Machine-learning estimates, not calculations

formula; method; remark; W_sep [J m⁻²]
TbZn(100) (Pm-3m)/HfGeO4(001) (I41/a); surrogate r2SCAN+rVV10; this method failed a lab check: work of separation; 3.27
MoP(0001) (P-6m2)/Ti(10-10) (P63/mmc); surrogate r2SCAN+rVV10; -; 5.2
Ta2Te3(20-1) (C2/m)/TbMg(111) (Pm-3m); surrogate r2SCAN+rVV10; -; 1.73
TmIn3(100) (Pm-3m)/Fe(110) (Im-3m); surrogate r2SCAN+rVV10; -; 2.53
SrSn(111) (Cmcm)/PdCoO2(01-12) (R-3m); surrogate r2SCAN+rVV10; -; 1.77
Pm-3m Fe4N(111) on P6/mmm ThIr5(0001); surrogate r2SCAN+rVV10; -; 5.78
HfB12(100) (Fm-3m)/Ba3GeO(010) (Pnma); surrogate r2SCAN+rVV10; this method failed a lab check: work of separation; 1.74
R-3m KHoS2(10-14) on Fm-3m Na2Te(111); surrogate r2SCAN+rVV10; -; 0.46
Y2BiO2(101) (I4/mmm)/NbGa3(112) (I4/mmm); surrogate r2SCAN+rVV10; -; 1.31
Ca(111) (Fm-3m)/PdGe(101) (Pnma); surrogate r2SCAN+rVV10; -; 2.36
W(110) (Im-3m)/Nb2B3(010) (Cmcm); surrogate r2SCAN+rVV10; -; 4.83
Hf(0001)–CoSi2(110) interface; surrogate r2SCAN+rVV10; this method has passed no lab check, and failed one on pairs that react; 4.47
CoSi2(111) (Fm-3m)/V2AlC(0001) (P63/mmc); surrogate r2SCAN+rVV10; -; 4.51
Hf5Te4(110) (I4/m)/AuI(001) (P42/ncm); surrogate r2SCAN+rVV10; this method failed a lab check: work of separation; 0.43
PtTe(0001) (R-3m)/TlInSe2(100) (I4/mcm); surrogate r2SCAN+rVV10; this method failed a lab check: work of separation; 0.34
Fm-3m LuS(100) on R-3m Sr2NI(11-20); surrogate r2SCAN+rVV10; this method failed a lab check: work of separation; 0.57
PtF4(100) (Fdd2)/AlPO4(0001) (P3121); surrogate r2SCAN+rVV10; -; 1.15
V3Si(100) (Pm-3n)/TaSi2(10-11) (P6422); surrogate r2SCAN+rVV10; -; 4.12
P6222 TaGe2(10-10) on I4/mmm In(101); surrogate r2SCAN+rVV10; -; 1.87
Ir4Si5(001) (P21/m)/Te(10-10) (P3121); surrogate r2SCAN+rVV10; this method failed a lab check: work of separation; 1.41
YbHg(110) (Pm-3m)/Ba4As2O(101) (I4/mmm); surrogate r2SCAN+rVV10; this method failed a lab check: work of separation; 1.04
Fm-3m BaS(100) on I-42d ZnSnSb2(100); surrogate r2SCAN+rVV10; -; 0.28
TiTe2(0001) (P-3m1)/ZnGeN2(100) (Pna21); surrogate r2SCAN+rVV10; this method failed a lab check: work of separation; 0.58
Ag3Sn(100) (Pmmn)/Ag(111) (Fm-3m); surrogate r2SCAN+rVV10; -; 2.01